Estimated by a model fitted to DFT

Compound, Method, Remark, Work of separation per unit area [J m-2]
Cmc21 MoP2(010) on Fm-3m Pb(111), ML-estimated r2SCAN+rVV10, -, 1.14
F-43m NbRuSb(110) on Fmmm Rb2P3(111), ML-estimated r2SCAN+rVV10, -, 1.41
CaMoO₄(001) (I4₁/a)/SiO₂(100) (I-42d), ML-estimated r2SCAN+rVV10, -, 1.68
TaO₂(100) (P4₂/mnm)/CaS(100) (Fm-3m), ML-estimated r2SCAN+rVV10, this method failed a lab check: work of separation, 0.52